zinc tin tantalum oxide Zn2Sn3Ta2O13 [P-1, No. 2] by ML-r²SCAN => estimated electronic band gap 2.91 eV
Ta-Ir compound TaIr3 [Pm-3m, No. 221], (2 1 1) slab by an ML model of the study of adsorption in HSE06+D4 (starting from r2SCAN's structures) => N adsorption energy (HSE06+D4) -1.12 eV
a-N0.46H0.27B0.18C0.09 (ρ = 2.002 g/cm³) by ML-r²SCAN (remark: a learned potential made the glass) => static k value 5.09
Fm-3m RbF(100) on Cmc21 WP2(021), fit 3 by ML-r2SCAN+rVV10 (remark: this method failed a lab check) => work of separation 0.24 J/m2
indium aluminum oxide InAlO3 [Pnma, No. 62], aluminum interstitial by ML-HSE (remark: further charges may be stable) => (0/−1) acceptor level above the valence band 4.57 eV
cobalt iron telluride CoFe4Te4 [Fd-3m, No. 227] by ML-r2SCANh => high-frequency dielectric constant 11.7
HfAl4SiO10 [P1] by ML-r²SCAN => average electron effective mass 1.30 m_0
BaH4P2O6 [Pm, No. 6] by ML-r2SCAN+rVV10 => shear modulus μ 16.1 GPa
Sc(N3)2 [P21/c] by ML-r2SCAN and r2SCAN+rVV10 => high-frequency dielectric constant 4.11
AlAs1−xSbx (x = 0.875)/In0.4375Al0.5625As0.4375Sb0.5625 heterostructure (substrate: In0.9375Al0.0625As(001)) by ML-HSE06 with spin–orbit coupling (remark: this method failed a lab check) => conduction band offset ΔE_c (positive if lower in AlAs0.125Sb0.875) -0.31 eV
a-Al0.9Ba0.1O1.76B0.2/GaN interface by ML-r2SCAN with hybrid band edges (remark: a learned potential made the glass; this method failed a lab check) => conduction-edge offset (Al0.9Ba0.1O1.76B0.2 relative to GaN) 2.87 eV
AuPtPd3Ni3Mg4 [P2/m, No. 10] by ML-HSE => estimated electronic band gap 0.00 eV
CsGe2SiP3 [C2/m, No. 12], (0 0 1) slab by ML-r2SCAN+rVV10 => specific surface energy 0.27 J/m2
a-As94H6 (ρ = 2.381 g/cm³) by ML-r2SCAN+rVV10 (remark: a learned potential made the glass) => energy of formation 0.29 eV atom⁻¹
Ir(001) on Si2N2O(010) (sinoite structure) by ML-r2SCAN+rVV10 (remark: this method failed a lab check) => work of separation 2.81 J/m2
Hf-Ga-Nb compound Hf2GaNb6 [C2/m, No. 12] by ML-r²SCAN => plasma frequency ω_p 3.66 eV
Ba-Ca-La-Bi compound Ba2Ca3La5Bi10 [P-1, No. 2] by ML-r²SCAN => compression modulus 39.8 GPa
Ti-Cr-Ga compound Ti2CrGa5 [P4/mmm, No. 123] by ML-GGA-PBEsol => compression modulus 130 GPa
Pd-In compound Pd5In [Cmmm, No. 65], (1 3 2) slab by ML-r²SCAN => WF 4.91 eV
CrSCl [Pmmn, No. 59] by ML-r2SCAN+rVV10 => shear modulus μ 26.6 GPa
Mg2Si5O12 [I222, No. 23] by ML-r²SCAN (remark: without LO-TO splitting) => top zone-centre optical mode 1197 cm^-1
TcO3F [P2_1/c, No. 14] by ML-HSE => high-frequency dielectric constant 3.39
lithium magnesium sulfide Li2MgS2 [P4_2/nmc, No. 137] by ML-r2SCAN+rVV10 => estimated electronic band gap 4.04 eV
gadolinium zirconium bismuth phosphide GdZr6Bi3P4 [I4/mmm, No. 139], (3 0 1) slab by ML-RPBE => *CH3 adsorption energy ΔE from RPBE 0.25 eV